# Predictions of a model fitted to DFT (not simulated directly)

## LiIrIn2 (Fm-3m), neutral Ir vacancy, Ir-rich
ML-DFT (r2SCAN) results
formation energy E_f: 0.96 eV

## trigonal Zr4Al2CN (P-3m1, No. 164), (0001) surface
ML-RPBE results
ΔE_O (RPBE): -3.23 eV

## Tl2Al2O3F2 (C2/m)
ML-DFT (r2SCAN) results
effective mass of a hole (m*h): 1.64 m0

## ZrTa2In3 (Fm-3m)
ML-revTPSS results
ΔEf: -0.01 eV per atom